Surrogate-model predictions

Q: What does estimated r2SCAN+rVV10 give for P4/mmm CoPt(001) on Pm-3m SrHg(110)?
A: The W_sep is 2.76 J m-2.